# Properties predicted by machine learning for known or invented materials (not first-principles results)

crystal  functional  interfacial energy [J/m2]
VNi2/ZnSe(001) Schottky junction  ML-r2SCAN  1.32
Pt3Zn on AlGaSb2(110)  ML-r2SCAN  -0.65
ScNiGa2/ZnSe(110) Schottky junction  ML-r2SCAN  0.08
PdSb2/Ge(100) Schottky junction  ML-r2SCAN  0.79
Mo3Si/4H-SiC(0001) Schottky junction  ML-r2SCAN  2.24
Be on H-terminated diamond(001)  ML-r2SCAN  2.12
FeNi3/F-terminated diamond(110) Schottky junction  ML-r2SCAN  -2.20
Ag/GaN(000-1) Schottky junction  ML-r2SCAN  1.67
Zr5Te4/GaAs(100) Schottky junction  ML-r2SCAN  0.19
LaGa2 on Ga2AsP(001)  ML-r2SCAN  0.15
PdSn on AlSb(001)  ML-r2SCAN  0.46
W5Si3/Si(110) Schottky junction  ML-r2SCAN  1.42
YPt3 on ZnS(001)  ML-r2SCAN  0.20
RhGa/H-terminated diamond(110) Schottky junction  ML-r2SCAN  0.34
Zr2Ga/SiGe(110) Schottky junction  ML-r2SCAN  -0.14
Ir2Si/ZnSe(001) Schottky junction  ML-r2SCAN  1.36
Gd3Si5/AlP(110) Schottky junction  ML-r2SCAN  0.24
VSi2/ZnTe(110) Schottky junction  ML-r2SCAN  1.69
Y3Si5/β-Ga2O3(100) Schottky junction  ML-r2SCAN  -3.39
ScIn3/Ge(110) Schottky junction  ML-r2SCAN  0.47
YRh/GaAs(100) Schottky junction  ML-r2SCAN  -0.29
Tl on InP(110)  ML-r2SCAN  0.61
Pd2Si/SiGe(100) Schottky junction  ML-r2SCAN  0.96
Ta2Ni/O-terminated diamond(111) Schottky junction  ML-r2SCAN  -4.79